Machine-learning estimates, not calculations

According to surrogate r²SCAN+rVV10, R3̄ MgTiO₃ (0001) covered by P3̄m1 SrMg₂As₂ (0001) has an ideal work of separation of 1.2 J/m².